{"compound": "BeSr2GeSe5O2", "space_group": "C2/m", "system": "Al(Be) defect", "method": "ML-r2SCAN with HSE06 band edges", "remark": "further charges may be stable", "(0/+) level relative to the valence band maximum [eV]": 1.69}